These calculated values have been blurred a little, so none is exact

According to approximate DFT-HSE06, the (Mg_{C} + Be_{C}) complex in diamond (carbon) has a binding energy (positive if they attract) (Be_C(-1) + Mg_C(0) → Be_C–Mg_C(-1)) of 5.68 eV.
At the approximate DFT-HSE06 level, the (Sb_{Si} + Sb_{Si}) complex in diamond cubic silicon (Fd-3m) shows a binding energy (positive if they attract) (between neutral defects) of -0.48 eV.
At the approximate DFT-HSE06 level, B on Ge's site next to P on Ge's site in diamond-cubic Ge (Fd-3m) shows a binding energy (positive if they attract) (B_Ge(-1) + P_Ge(+1) → B_Ge–P_Ge(0)) of 0.51 eV.
At the approximate DFT-HSE06 level, the (N_{Te} + N_{Te}) complex in zinc-blende ZnTe (remark: the host may rearrange around N_Te–N_Te(+2)) shows a binding energy (positive if they attract) (N_Te(-1) + N_Te(-1) + 4 h⁺ → N_Te–N_Te(+2)) of 2.31 eV.